Surrogate-model predictions for real and hypothetical materials:

compound & space group & functional & N adsorption energy (RPBE) [eV] \\
\hline
orthorhombic BaGa₄Si₂(100) surface & Cmmm, orthorhombic & ML-RPBE & -0.13 \\
monoclinic C₆Mg₄N₁₂Ti₅Zr₉(201̄) surface & C2/m, monoclinic & ML-RPBE & 0.21 \\